Estimates, from a fitted model

Table. ML-estimated ε_∞.
DyO$_6$SY | 3.3
vanadium iridium oxide V$_3$IrO$_9$ | 5.6
In$_{0.96}$B$_{0.04}$N (P6$_3$mc, #186) | 6.8
cesium lutetium fluoride CsLu$_3$F$_{10}$ | 2.2
EuP2S6 | 4.8
AlTlS2 | 6.0
calcium cadmium chromium fluoride Ca$_{0.8}$Cd$_{0.2}$CrF$_5$ | 2.1
potassium sodium fluoride K$_{0.95}$Na$_{0.05}$F | 1.8
Sn2GaS4 | 8
yttrium iron tungsten oxide YFeW$_3$O$_{12}$ | 4.5
Gd$_2$Mn$_2$O$_3$Se$_2$ | 6.3
CoO$_{11}$P$_3$Si | 2.7
Cl$_5$V | 4.3
GeS$_4$Tm$_2$ | 6.7
Cr$_2$MoNiS$_8$W | 14
Br$_2$I$_3$TeYb | 5.2
magnesium iron oxide Mg$_{0.72}$Fe$_{0.28}$O (Fm$\bar{3}$m, #225) | 3.5
indium tin telluride In$_{0.9}$Sn$_{0.1}$Te | 15
Lu$_2$O$_2$Te | 6.6
LaPtS$_6$Sb | 9
Ga0.46In0.54N (P63mc) | 5.9
rhodium cobalt oxide RhCoO$_3$ | 9
monoclinic I$_6$K$_2$Pd (No. 7) | 6.3
Al2Ag3SbSe6 | 7.3
antimony phosphide | 24
Br$_5$C$_7$ | 3.7
YbMn2S5 (Pbam) | 10
sodium tin oxide Na$_2$Sn$_2$O$_3$ | 4.8
La$_{0.18}$Nd$_{2.82}$CoAlSe$_7$ | 7.0
CsDy2Na3O5 | 3.3
barium lutetium magnesium oxide Ba$_2$Lu$_{12}$Mg$_2$O$_{22}$ | 3.9
europium chloride EuCl | 4.9